These calculated values have been blurred a little, so none is exact.

When Ge in place of Al or Ga at the interface of AlAs on GaAs(001) (1.56×10¹⁴ per cm²) is treated with approximate DFT-r2SCAN, the segregation energy (from the interior of AlAs) is about 0.04 eV.
The approximate DFT-r2SCAN result for the segregation energy (from the interior of Al0.25Ga0.75N) of the fluorine interstitial at the interface between Al0.25Ga0.75N and the GaN(0001) substrate (impurity sheet density 0.95×10¹⁴ cm⁻²) is about 0.0 eV.
Next is the Si0.5Ge0.5/Si(111) heterostructure with an interfacial Ge or Si atom replaced by P (impurity sheet density 1.95×10¹⁴ cm⁻²) (remark: the alloy is an ordered stand-in), where approximate DFT-r2SCAN puts the segregation energy (from the interior of Si) at 0.0 eV.
The predicted segregation energy (from the interior of GaAs) for O substituting for As or P at the In0.5Ga0.5P/GaAs(001) interface (impurity sheet density 1.56×10¹⁴ cm⁻²), using approximate DFT-r2SCAN, is about -0.53 eV.
According to approximate DFT-r2SCAN, the segregation energy (from the interior of GaAs) for Be substituting for Al or Ga at the Al0.25Ga0.75As/GaAs(001) interface (impurity sheet density 1.56×10¹⁴ cm⁻²) equals about 0.0 eV.
Based on approximate DFT-HSE06, the segregation energy (from the interior of Al0.25Ga0.75N) for Ge in place of Al or Ga at the interface of Al0.25Ga0.75N on GaN(0001) (2.85×10¹⁴ per cm²) is estimated at about -0.01 eV.
When H as an interstitial at the interface of Al0.5Ga0.5As on GaAs(001) (1.56×10¹⁴ per cm²) is treated with approximate DFT-HSE06, the segregation energy (from the interior of Al0.5Ga0.5As) is 0.08 eV.
Approximate DFT-r2SCAN segregation energy (from the interior of Si0.5Ge0.5) for the Si0.5Ge0.5/Si(111) heterostructure with an interfacial Ge or Si atom replaced by Se (impurity sheet density 0.65×10¹⁴ cm⁻²) (remark: the alloy is an ordered stand-in): -0.03 eV.
The value we adopt for the approximate DFT-HSE06 segregation energy (from the interior of Si) of Ge in place of Si at the interface of GaP on Si(001) (1.69×10¹⁴ per cm²) is about 0.0 eV.
